Estimates from a network trained on simulations for real and hypothetical materials.

[ML-hybrid DFT (HSE06)] CsRbMgSeO2 (P21/c): predicted band gap = 3.58 eV